# Output of a DFT surrogate for known or invented materials

compound & symmetry & functional & estimated least direct gap [eV] \\
\hline
CsLiAgPS4 & I-4 & ML-HSE06 hybrid DFT & 3.52 \\
monoclinic NaLiNpPaTl4S8 & #14 & ML-HSE06 hybrid DFT & 1.49 \\